an ML model of a learned potential predicts that amorphous Ba51Y25Si15Ti9 oxide has a density of 4.66 g/cm³.

ML-r²SCAN+rVV10 and PBEsol gives orthorhombic Cu₂MnHfS₄ (space group Pmn2₁, no. 31) a static dielectric constant of 11.8.

ML-r2SCAN gives La2Ag4InAs3 (space group P-4m2) a plasma frequency of 3.19 eV.

ML-r2SCAN gives orthorhombic Sc₆O₅Te (space group Cmmm, no. 65) a predicted band gap of 0.00 eV.